Rough figures, taken from calculations and perturbed at random.

What does approximate r²SCAN give for the binding energy (positive if they attract) (Cl_O(+1) + Ga_Al(-2) → Cl_O–Ga_Al(-1)) of Cl on O's site next to Ga on Al's site in alpha-Al2O3 (R-3c) (remark: some electrons of Ga_Al(-2) may be the host's own)? 1.94 eV.
Within the approximate PBE0 approximation, the binding energy (positive if they attract) (Al_Hf(-1) + La_Hf(-1) → Al_Hf–La_Hf(-2)) for Al on Hf's site next to La on Hf's site in monoclinic HfO2 (P21/c) takes the value about 0.65 eV.
System: the (Al_Zn + O_i) complex in InGaZnO4 (indium gallium zinc oxide) (P2/m, #10, modeled as an ordered alloy); functional: approximate HSE06; binding energy (positive if they attract) (Fermi level at the conduction band's bottom): about 1.5 eV.
In this work, the binding energy (positive if they attract) (C_O(+5) + Ti_Ga(+1) → C_O–Ti_Ga(+6)) for the (C_O + Ti_Ga) complex in monoclinic Ga2O3 (remark: C_O–Ti_Ga(+6) has rearranged away from the named sites; C_O–Ti_Ga(+6) may not be converged; the host may rearrange around C_O–Ti_Ga(+6); C_O(+5) may not be converged) at the approximate r²SCAN level is -1.39 eV.
[approximate HSE06] The binding energy (positive if they attract) (Fermi level at the valence band's top) for the (Cd_Ga + N_P) complex in zinc-blende GaP (F-43m, #216) is 0.3 eV.
For the (Be_Si + Ge_Si) complex in 4H-SiC (P63mc, #186), we find the approximate HSE06 binding energy (positive if they attract) (Be_Si(-2) + Ge_Si(0) → Be_Si–Ge_Si(-2)) to be about 0.3 eV.
The approximate HSE06 value of the binding energy (positive if they attract) (Ga_Al(0) + Cu_i(-1) → Ga_Al–Cu_i(-1)) for the (Ga_Al + Cu_i) complex in sapphire (Al2O3) (remark: the host may rearrange around Ga_Al–Cu_i(-1); the host may rearrange around Cu_i(-1)) is about 2.2 eV.
Modelling Ti on Mg's site next to a vacancy of O in MgO (Fm-3m) with approximate HSE06, one finds that the binding energy (positive if they attract) (Fermi level at mid-gap) is -0.1 eV.
The approximate HSE06 functional places the binding energy (positive if they attract) (Fermi level at mid-gap) for the (Y_Zr + V_O) complex in monoclinic ZrO2 at about 0.71 eV.
Our approximate PBE0 estimate of the binding energy (positive if they attract) (La_Hf(-1) + v_O(+1) → La_Hf–v_O(0)) for the (La_Hf + V_O) complex in monoclinic HfO2 (P21/c, #14) is about 1.39 eV.
